Estimates for ideal, clean interfaces

When a film of Ni<sub>2</sub>B(101) on CuGaS<sub>2</sub>(101) is calculated with ML-predicted r2SCAN+rVV10 (remark: this method failed a lab check: work of separation), the work per unit area to separate the interface into two free surfaces is 1.66 J/m2. We ran ML-predicted r2SCAN+rVV10 on a film of YSi(111) on Si<sub>3</sub>Ge(112) [diamond structure (110)] (remark: this method failed a lab check: work of separation) and found that its work per unit area to separate the interface into two free surfaces is 2.32 J/m2. We ran ML-predicted r2SCAN+rVV10 on I-4 Ni3P(110) on Fm-3m ScSb(100) and found that its work per unit area to separate the interface into two free surfaces is 1.87 J/m2. We ran ML-predicted r2SCAN+rVV10 on a film of MgPd(111) on LuRh<sub>2</sub>(111) and found that its work per unit area to separate the interface into two free surfaces is 3.04 J/m2. When Pnma Ca3SiO(100) on P42/m PdS(110) is calculated with ML-predicted r2SCAN+rVV10, the work per unit area to separate the interface into two free surfaces is 2.31 J/m2. We ran ML-predicted r2SCAN+rVV10 on R-3m Bi(01-12) on P6/mmm MgB2(10-11) and found that its work per unit area to separate the interface into two free surfaces is 1.29 J/m2. We ran ML-predicted r2SCAN+rVV10 on F-43m GaN(110) on R-3m TlSbTe2(0001) and found that its work per unit area to separate the interface into two free surfaces is 0.55 J/m2. We ran ML-predicted r2SCAN+rVV10 on Fm-3m PtSn2(110) on P6/mmm YSi2(10-11) and found that its work per unit area to separate the interface into two free surfaces is 1.35 J/m2. When P-31m BaSb2O6(10-12) on I4/mmm Ba4Sb2O(001) is calculated with ML-predicted r2SCAN+rVV10, the work per unit area to separate the interface into two free surfaces is 1.64 J/m2. We ran ML-predicted r2SCAN+rVV10 on a film of TmMg(110) on ferroelectric orthorhombic ZrO<sub>2</sub>(210) (remark: this method failed a lab check: work of separation) and found that its work per unit area to separate the interface into two free surfaces is 1.99 J/m2. We ran ML-predicted r2SCAN+rVV10 on a film of Pd<sub>2</sub>B(101) on YB<sub>12</sub>(110) and found that its work per unit area to separate the interface into two free surfaces is 2.81 J/m2. We ran ML-predicted r2SCAN+rVV10 on Hf(0001) on top of ReB<sub>2</sub>(11−20) (rhenium diboride structure) (remark: this method has passed no lab check, and failed one on pairs that react) and found that its reversible work per unit area to separate the interface into two free surfaces is 5.36 J/m2. We ran ML-predicted r2SCAN+rVV10 on a film of MgSe(100) on cubic CsPbBr<sub>3</sub>(110) and found that its work per unit area to separate the interface into two free surfaces is 0.23 J/m2. We ran ML-predicted r2SCAN+rVV10 on a film of LaSb(100) on Ti<sub>3</sub>AlC<sub>2</sub>(0001) and found that its work per unit area to separate the interface into two free surfaces is 2.34 J/m2. When a film of TiSi<sub>2</sub>(001) (Cmcm) on MgWO<sub>4</sub>(010) is calculated with ML-predicted r2SCAN+rVV10 (remark: this method failed a lab check: work of separation), the work per unit area to separate the interface into two free surfaces is 0.64 J/m2. When a film of Rh<sub>2</sub>P(111) on BaZnOS(110) is calculated with ML-predicted r2SCAN+rVV10 (remark: this method failed a lab check: work of separation), the work per unit area to separate the interface into two free surfaces is 1.31 J/m2. When a film of Pa(110) on PtGe(101) is calculated with ML-predicted r2SCAN+rVV10, the work per unit area to separate the interface into two free surfaces is 3.7 J/m2. When a film of CuAu<sub>3</sub>(100) on Mo<sub>3</sub>Si(100) is calculated with ML-predicted r2SCAN+rVV10, the work per unit area to separate the interface into two free surfaces is 3.64 J/m2. We ran ML-predicted r2SCAN+rVV10 on a film of FeP<sub>2</sub>(101) on Ba<sub>2</sub>SnO<sub>4</sub>(001) and found that its work per unit area to separate the interface into two free surfaces is 0.92 J/m2. When a film of Zr<sub>3</sub>AlN(001) on GdTaO<sub>4</sub>(010) is calculated with ML-predicted r2SCAN+rVV10 (remark: this method failed a lab check: work of separation), the work per unit area to separate the interface into two free surfaces is 1.63 J/m2. We ran ML-predicted r2SCAN+rVV10 on a film of Ti<sub>5</sub>Si<sub>3</sub>(10-11) on Lu<sub>2</sub>Si<sub>2</sub>O<sub>7</sub>(010) (remark: this method failed a lab check: work of separation) and found that its work per unit area to separate the interface into two free surfaces is 2.44 J/m2. We ran ML-predicted r2SCAN+rVV10 on a film of WN(0001) on TaIr<sub>3</sub>(111) and found that its work per unit area to separate the interface into two free surfaces is 7.44 J/m2. When a film of PdAs<sub>2</sub>(111) on Na<sub>3</sub>P(0001) is calculated with ML-predicted r2SCAN+rVV10 (remark: this method failed a lab check: work of separation), the work per unit area to separate the interface into two free surfaces is 1.27 J/m2. When a film of Cu(100) on PtAl(100) is calculated with ML-predicted r2SCAN+rVV10, the work per unit area to separate the interface into two free surfaces is 3.16 J/m2.